ML estimates for possibly hypothetical materials (not first-principles results):

| Compound | Symmetry | Case | Functional | Remark | Result |
|---|---|---|---|---|---|
| hexagonal Nb2Ni4O9 | P6_3/m | oxygen vacancy | ML-DFT-HSE06 | further charges may be stable | (+/0) charge transition level above the VBM 2.7 eV |
| tetragonal ScPdIrTa | I-4m2 | - | ML-DFT-r2SCAN | - | bulk modulus K 199 GPa |